Output of a DFT surrogate for known or invented materials:

compound, symmetry, system, functional, remark, result
BrHOSn, No. 41, -, "ML-r²SCAN+rVV10, averaged at 300 K", -, average hole effective mass 0.8 m_0
"Sb3Si on an a-Al2O3 substrate, with 7 interfacial O atoms per nm²", -, -, ML-DFT-r2SCAN, a learned potential made the glass, ideal work of separation with unrelaxed surfaces 2.0 J m-2
P, No. 141, dilute Ba impurity, ML-DFT-r2SCAN, -, ΔH_sol (elemental solute reference) 0.2 eV
F5Li2Pd, No. 12, -, ML-r²SCAN+rVV10, -, compression modulus 52 GPa